Estimates, from a fitted model

# ML-estimated low-frequency dielectric constant; ML-estimated formation enthalpy per atom [eV atom⁻¹]; ML-estimated volume per atom [Å³ per atom]; ML-estimated polycrystalline bulk modulus [GPa]; ML-estimated thermal conductivity [W/(m K)]
In2(CN2)3 [R-3c] = 9.9 0.08 14.47 61 5.7
W0.8Ta0.2I6 = 9.3 -0.24 38.3 11.5 0.77
Co0.92Zn0.08O = 15.6 -1.32 9.77 177 6.2
K2ZnO2 = 8.8 -1.60 17.80 48.4 2.47
AlGa6CoO12 = 11.4 -2.29 10.30 205 4.80
MgZr2O5 = 13.7 -3.62 12.48 156 6.1
LaTa0.8Nb0.2TiO6 [Pnma] = 51 -3.40 13.00 134 1.91
Nd3Al5O12 [Ia-3d] = 11.4 -3.62 11.33 178 8.9